Learned estimates of DFT results for materials that may not exist:

Compound	Symmetry	Method	Electron effective mass [electron masses]
NaSr3Li2Tl3O9	Pm	ML-r²SCAN	0.39
InMoO3	R32	ML-r²SCAN+U	0.34
tetragonal Tl4Zn2Sn2Te9OsS	I-42m	ML-r²SCAN+rVV10	0.47
monoclinic Zn7In2Br4O6F12	C2/m	ML-r²SCAN+rVV10	1.24
CsK3Cd2Si2	Pm	ML-r²SCAN	0.63
monoclinic Cr3(PO4)2	P21/c	ML-r²SCAN+U+rVV10	14.2
trigonal LiBaScF6	P-31c	ML-r²SCAN	16.8
Li2AgBiCl6	C2	ML-r²SCAN+rVV10	1.13
monoclinic Sr3Fe2Pd2Se2O8	P21/c	ML-r²SCAN	4.1
orthorhombic YCdInS4	Imma	ML-r²SCAN	0.207
orthorhombic Na6Ti2CN6	Ibam	ML-r²SCAN	0.88
C3H5ClN4O4	P21/c	ML-r²SCAN+rVV10	7.6